# Output of a DFT surrogate

Ag4Cd4Cu3Y3 (space group C2) was studied in ML-r2SCAN meta-GGA, where its bulk modulus equals 83 GPa. SiTi3(120) (space group P4_2/n) was studied in ML-GGA-PBEsol, where its E_vac − EF equals 3.87 eV.